trigonal Co2AlSi2(0001) with a hexagonal Cr2AlC(0001) overlayer was studied in ML-r2SCAN+rVV10, where its contact potential difference equals -0.36 eV.

Within ML-r2SCAN+rVV10, fcc Rh(111) with a tetragonal Hf3Te2(001) overlayer is found to have a contact potential difference of -1.13 eV.

cubic LaNi2(100) with a cubic LuS(100) overlayer was studied in ML-r2SCAN+rVV10, where its contact potential difference equals -0.95 eV.

Within ML-r2SCAN+rVV10, tetragonal CoPt(001) with a TiSi2(010) (Cmcm) overlayer is found to have a contact potential difference of -0.36 eV.

Fm-3m YSb(100) on P-3m1 TiTe2(0001) was studied in ML-r2SCAN+rVV10, where its contact potential difference equals -0.92 eV.

trigonal Ni2In3(0001) with a Td-WTe2(001) overlayer was studied in ML-r2SCAN+rVV10, where its contact potential difference equals 0.32 eV.

hexagonal Ru(0001) with an orthorhombic IrGe(011) overlayer was studied in ML-r2SCAN+rVV10, where its contact potential difference equals -0.31 eV.

C15 HfMo2(110) with a hexagonal Cr2AlC(0001) overlayer was studied in ML-r2SCAN+rVV10, where its contact potential difference equals 0.66 eV.

Within ML-r2SCAN+rVV10, L21 Co2FeAl(111) with a tetragonal Ba2Nb5O9(001) overlayer is found to have a contact potential difference of -0.97 eV.

Within ML-r2SCAN+rVV10, hexagonal Co(10-10) with a cubic TiN(100) overlayer, lattice match 4 is found to have a contact potential difference of -1.98 eV.

Within ML-r2SCAN+rVV10, Fd-3m LaPt2(110) on I4/mmm TiH2(101) is found to have a contact potential difference of -0.76 eV.

Within ML-r2SCAN+rVV10, L12 VIr3(100) with an orthorhombic Y3Ge5(001) overlayer, lattice match 4 is found to have a contact potential difference of -0.78 eV.

Within ML-r2SCAN+rVV10, Pm-3m HoHg(100) on Im-3m Fe(100) is found to have a contact potential difference of -0.32 eV.

Within ML-r2SCAN+rVV10, orthorhombic W2C(010) with a cubic Mo3Ge(100) overlayer is found to have a contact potential difference of -0.66 eV.

Within ML-r2SCAN+rVV10, hexagonal Pt2B(0001) with a tetragonal Ti5Te4(110) overlayer is found to have a contact potential difference of -1.62 eV.

Within ML-r2SCAN+rVV10, Cmcm YSi(010) on I4/mcm Co2B(110) is found to have a contact potential difference of -2.32 eV.

R-3c Ni3C(01-12) on Fm-3m Co2FeAl(110) was studied in ML-r2SCAN+rVV10, where its contact potential difference equals -0.17 eV.

cubic LaS(100) with a tetragonal NbTe4(110) overlayer was studied in ML-r2SCAN+rVV10, where its contact potential difference equals 2.08 eV.

L12 HfIr3(110) with a cubic NiAl(110) overlayer was studied in ML-r2SCAN+rVV10, where its contact potential difference equals 0.11 eV.

trigonal Ta2C(0001) with a cubic NbO(100) overlayer, lattice match 3 was studied in ML-r2SCAN+rVV10, where its contact potential difference equals -1.77 eV.

Within ML-r2SCAN+rVV10, orthorhombic V3B4(112) with a TiSi2(111) (Fddd) overlayer is found to have a contact potential difference of -0.19 eV.

bcc W(111) with a 1T-PtTe2(0001) overlayer, lattice match 3 was studied in ML-r2SCAN+rVV10, where its contact potential difference equals 0.27 eV.

Within ML-r2SCAN+rVV10, β-Mo2N(100) with a monoclinic Co2Al9(101) overlayer, lattice match 2 is found to have a contact potential difference of 0.25 eV.

Within ML-r2SCAN+rVV10, cubic MgAu(100) with a rhombohedral PdCoO2(0001) overlayer is found to have a contact potential difference of 0.68 eV.

Within ML-r2SCAN+rVV10, C15 NdPt2(111) with a hexagonal Ru(10-10) overlayer, lattice match 3 is found to have a contact potential difference of 0.83 eV.

cubic ScSe(100) with a tetragonal MnGa(001) overlayer was studied in ML-r2SCAN+rVV10, where its contact potential difference equals 1.11 eV.

C15 ScNi2(110) with a hexagonal LaCu2(10-11) overlayer was studied in ML-r2SCAN+rVV10, where its contact potential difference equals -1.18 eV.

cubic MgAu(100) with a MAX-phase Ti2AlN(0001) overlayer was studied in ML-r2SCAN+rVV10, where its contact potential difference equals 0.25 eV.

Within ML-r2SCAN+rVV10, cubic BaMoO3(100) with a CsCl-type HoHg(110) overlayer is found to have a contact potential difference of 0.41 eV.

Pm-3m TmIn3(111) on P4/nmm Ta2Se(001) was studied in ML-r2SCAN+rVV10, where its contact potential difference equals 0.31 eV.

P63/mmc Hf2S(0001) on Pm-3m RuAl(100) was studied in ML-r2SCAN+rVV10, where its contact potential difference equals -0.01 eV.

hexagonal NiSb(0001) with a cubic LaMg(110) overlayer was studied in ML-r2SCAN+rVV10, where its contact potential difference equals -1.40 eV.